ML-DFT-HSE06 gives SrZrNSF (space group Amm2) a predicted energy gap of 2.61 eV.